Formula; Symmetry; System; Method; Result
tetragonal Sr3ZrZn9Ga5Ni2; I4/mmm, #139; -; ML-DFT (r2SCAN); perceptual lightness L* 80
tetragonal Ca3HfMg2Al6; I4/mmm, #139; -; ML-DFT (r2SCAN); reflectance at 633 nm 59 %
orthorhombic TiSnAl; Imma, #74; -; ML-DFT (r2SCAN); reflectance at 450 nm 50 %
SnC; R3m; (01-12) surface, from the bulk band edges; ML-DFT (r2SCAN); conduction band minimum below the vacuum level 4.2 eV
InP0.625As0.375/In0.375Ga0.625As0.5625Sb0.4375 interface, (001) orientation, at the in-plane lattice constant of GaSb; -; -; ML-HSE06 + SOC; estimated bandgap of the second layer 0.26 eV
rhombohedral PtRhBr4; R3m, #160; -; ML-r²SCAN+rVV10 and r²SCAN; band center of the strongest IR absorption 224 cm-1
tetragonal MnFeZn2; P4/mmm, #123; -; ML-DFT (r2SCAN); imaginary part of the dielectric function at 633 nm 16
monoclinic AgInHf2O6; C2/c, #15; -; ML-DFT (r2SCAN); r²SCAN energy gap without spin-orbit interaction 2.3 eV